Output of a DFT surrogate for possibly hypothetical materials (not first-principles results).

compound, symmetry, case, theory, energy to exchange two nearby atoms [eV]
Al2Cl8Ge, "C2/m, No. 12", "Ge and Al on each other's sites, charge: 0", ML-r2SCAN+rVV10, 1.09
AlDyInSe4, "P4/nbm, No. 125", "Al and In on each other's sites, charge: 0", ML-r2SCAN+rVV10, 0.31
Ba3Al5O15, P4/mbm, "Ba and Al on each other's sites, charge: 0", ML-DFT (r2SCAN), 4.18
Zr3Au4P4, Immm, "Au and P on each other's sites, charge: 0", ML-DFT (r2SCAN), 1.15
Fe3Pt13, "R3c, No. 161", "Pt and Fe on each other's sites, charge: 0", ML-DFT (r2SCAN), 0.08
AuCa2Ru, "P4/mmm, No. 123", "Au and Ru on each other's sites, charge: 0", ML-DFT (r2SCAN), 0.11
Ni3P5Y2, "Ibam, No. 72", "Ni and P on each other's sites, charge: 0", ML-DFT (r2SCAN), 2.05
Al15Au2Nb7Rh12Sn2, "P4/mmm, No. 123", "Rh and Nb on each other's sites, charge: 0", ML-DFT (r2SCAN), 1.14
PdTaTi4, "C2/m, No. 12", "Pd and Ta on each other's sites, charge: 0", ML-DFT (r2SCAN), 0.34
Ca3CdSe4, P-43m, "Ca and Cd on each other's sites, charge: 0", ML-r2SCAN+rVV10, 0.31
BiCTi6, "R-3m, No. 166", "Ti and Bi on each other's sites, charge: 0", ML-DFT (r2SCAN), 1.79
AuSiSr, "P213, No. 198", "Au and Si on each other's sites, charge: 0", ML-r2SCAN+rVV10, 1.07